Hf₄Al₅Re₃As₈ (space group Cmcm) by ML-r2SCAN meta-GGA -> formation energy -0.60 eV per atom